ML estimates for possibly hypothetical materials (not calculations):

formula & method & dens. [g/cm3] \\
\hline
amorphous As78Y22 oxide & an ML model of a learned potential & 3.91 \\
amorphous Se$_{26}$Sb$_9$S$_{65}$ & an ML model of a learned potential & 3.01 \\
amorphous As96Y4 oxide & an ML model of a learned potential & 3.59 \\
amorphous Si$_{0.89}$Y$_{0.07}$Sr$_{0.04}$O$_{1.376}$N$_{0.366}$ & an ML model of a learned potential & 2.72 \\